Estimated by a model fitted to DFT

| Compound | Symmetry | Case | Functional | Remark | 0/-1 thermodynamic level (from VBM) [eV] |
|---|---|---|---|---|---|
| wurtzite AlN | P63mc | V_Al vacancy next to a Li_i interstitial | ML-predicted HSE06 | shallow levels aren't counted | 1.65 |